Learned estimates of DFT results for known or invented materials:

Calculations on the (100) surface of CaRuZn (Pnma) with ML-r2SCAN meta-GGA yield a surface energy γ of 1.00 J/m2.
Calculations on the (010) face of Ir$_{2}$LaGe (Cmcm) with ML-r2SCAN meta-GGA yield a surface energy γ of 1.32 J/m2.
With ML-r²SCAN+D4, we obtain for the (101) face of AsF$_{2}$ (P2$_{1}$2$_{1}$2$_{1}$) a surface energy γ of 0.09 J/m2.
Calculations on the (110) face of MoBiSn$_{6}$O$_{8}$ (Pm$\bar{3}$m) with ML-r²SCAN+rVV10 yield a surface energy γ of 0.39 J/m2.
Calculations on the (110) surface of Cs2Mn(SO4)2 (C2/c) with ML-r²SCAN+U+rVV10 yield a surface energy γ of 0.35 J/m2.
Calculations on the (010) surface of Hf3ZnN (Cmcm) with ML-r2SCAN meta-GGA yield a surface energy γ of 2.09 J/m2.
Calculations on the (0001) face of Fe$_{3}$Se$_{2}$Ge (P$\bar{3}$m1) with ML-r2SCAN meta-GGA yield a surface energy γ of 0.11 J/m2.
Calculations on the (102) face of ZnCd$_{7}$Hg$_{16}$Ca$_{8}$S$_{32}$ (I$\bar{4}$2m) with ML-r2SCAN meta-GGA yield a surface energy γ of 0.41 J/m2.
With ML-r²SCAN+rVV10, we obtain for the (001) face of Bi$_{4}$Sb$_{3}$Te (Pm) a surface energy γ of 0.35 J/m2.
Calculations on the (110) face of SiSeS (I2$_{1}$2$_{1}$2$_{1}$) with ML-r²SCAN+rVV10 yield a surface energy γ of 0.64 J/m2.
Calculations on the (10-10) surface of LaPt (P63/mmc) with ML-r2SCAN meta-GGA yield a surface energy γ of 0.91 J/m2.
With ML-r2SCAN meta-GGA, we obtain for the (11$\bar{2}$0) face of Au$_{2}$Pt$_{3}$Ga$_{3}$B (P$\bar{6}$2m) a surface energy γ of 1.05 J/m2.
Calculations on the (1-11) surface of RbSnO2S (P-1) with ML-r²SCAN+rVV10 yield a surface energy γ of 0.43 J/m2.
Calculations on the (112) face of Ga$_{3}$Pt$_{5}$ (I4/mcm) with ML-r2SCAN meta-GGA yield a surface energy γ of 1.27 J/m2.
Calculations on the (001) face of Bi$_{3}$CaO$_{4}$SeI (P4/nmm) with ML-r2SCAN meta-GGA yield a surface energy γ of 0.15 J/m2.
With ML-r2SCAN meta-GGA, we obtain for the (101) face of Al$_{4}$In$_{8}$La (I4/mmm) a surface energy γ of 0.54 J/m2.
With ML-r²SCAN+rVV10, we obtain for the (021) surface of PdCd2 (Cmmm) a surface energy γ of 1.14 J/m2.
Calculations on the (001) face of UMg$_{2}$Na$_{3}$S$_{6}$ (C2) with ML-r2SCAN meta-GGA yield a surface energy γ of 0.48 J/m2.
Calculations on the (310) face of GaCa$_{2}$N (Cmcm) with ML-r2SCAN meta-GGA yield a surface energy γ of 0.70 J/m2.
With ML-r²SCAN+rVV10, we obtain for the (11$\bar{2}$0) face of CdK$_{4}$I$_{6}$ (R$\bar{3}$c) a surface energy γ of 0.20 J/m2.
With ML-DFT-LDA, we obtain for the (11-21) surface of ZnTi2N3 (P63/mcm) a surface energy γ of 1.65 J/m2.
Calculations on the (331) face of RuNi$_{8}$Zn$_{2}$ (Fm$\bar{3}$m) with ML-r2SCAN meta-GGA yield a surface energy γ of 2.24 J/m2.
Calculations on the (11$\bar{2}$1) face of PtCuHo (P$\bar{6}$2m) with ML-r2SCAN meta-GGA yield a surface energy γ of 1.30 J/m2.
Calculations on the (100) face of NbMoN$_{2}$ (Fd$\bar{3}$m) with ML-r2SCAN meta-GGA yield a surface energy γ of 1.20 J/m2.
With ML-r²SCAN+rVV10, we obtain for the (0001) face of GaInTe$_{3}$ (R3m) a surface energy γ of 0.15 J/m2.
Calculations on the (010) face of V$_{2}$BC (Cmcm) with ML-r²SCAN+D4 yield a surface energy γ of 2.42 J/m2.
With ML-r2SCAN meta-GGA, we obtain for the (211) face of CuNiSb (F$\bar{4}$3m) a surface energy γ of 1.15 J/m2.
With ML-r2SCAN meta-GGA, we obtain for the (10$\bar{1}$4) face of GaAsO$_{3}$ (R$\bar{3}$c) a surface energy γ of 0.28 J/m2.
With ML-r²SCAN+U, we obtain for the (100) face of MnCuSrO$_{4}$ (I4mm) a surface energy γ of 1.13 J/m2.
Calculations on the (001) face of TaZrSi (Pnma) with ML-DFT (PBEsol) yield a surface energy γ of 2.56 J/m2.
With ML-r2SCAN meta-GGA, we obtain for the (10-11) surface of CaCu2As2 (P-3m1) a surface energy γ of 0.55 J/m2.
With ML-r2SCAN meta-GGA, we obtain for the (11-20) surface of ThMn2Co3 (P6/mmm) a surface energy γ of 1.84 J/m2.